Within ML-r2SCAN, the Ra_Sr + Sr_Ra antisite pair in tetragonal Ti<sub>2</sub>SrRaO<sub>6</sub> (I4mm) (charge: 0) is found to have a total energy change on exchanging the positions of two nearby atoms of -0.04 eV.

copper(111)/lanthanum scandate (010) (orthorhombic perovskite structure) was studied in ML-r²SCAN+rVV10 (remark: this method failed a lab check), where its work of separation W<sub>sep</sub> equals 1.24 J m⁻².

monoclinic Cs<sub>2</sub>B<sub>2</sub>S<sub>3</sub>O<sub>13</sub> (P2<sub>1</sub>/c) was studied in ML-r2SCAN, where its shear modulus μ equals 12.7 GPa.

Within ML-r2SCAN, hexagonal Pt<sub>2</sub>Ag<sub>3</sub>Rb (P6/mmm) is found to have a resistivity ρ at 300 K of 9.5 μΩ·cm.

Within ML-r2SCAN, Ba2LuZrHO5 (Pmc21) is found to have a hole mass of 2.23 m_0.

rhombohedral GaCo<sub>3</sub>C (R-3m) was studied in ML-PBEsol, where its compression modulus equals 236 GPa.

orthorhombic Y<sub>3</sub>LiC<sub>2</sub>O<sub>8</sub>F<sub>2</sub> (Amm2) was studied in ML-r2SCAN, where its compression modulus equals 124 GPa.

Ru(0001) on SnO2(100) (rutile structure) was studied in ML-r²SCAN+rVV10 (remark: this method failed a lab check), where its work of separation W<sub>sep</sub> equals 2.23 J m⁻².

Cu<sub>3</sub>Au(111)/yttrium orthosilicate (001) (X2 oxyorthosilicate structure) was studied in ML-r²SCAN+rVV10 with HSE06 band edges, where its Schottky barrier to the conduction band equals 3.54 eV.

Within ML-r²SCAN+rVV10 with HSE06 band edges, hexagonal palladium silicide (10-10) on cubic lead telluride (100) (remark: this method failed a lab check) is found to have a Schottky barrier to the conduction band of -0.23 eV.

Within ML-r²SCAN+rVV10, monoclinic Ca<sub>4</sub>SrP<sub>8</sub> (C2/m) is found to have an average lattice thermal conductivity κ<sub>L</sub> at 300 K without isotope scattering (Boltzmann transport equation, r2SCAN) of 4.9 W/mK.

Within ML-r²SCAN+rVV10 with HSE06 band edges, C2/m Al2O3(100) on I4/mmm La2O2Te(101) is found to have an E<sub>v</sub>(Al<sub>2</sub>O<sub>3</sub>) - E<sub>v</sub>(La<sub>2</sub>O<sub>2</sub>Te) of -3.91 eV.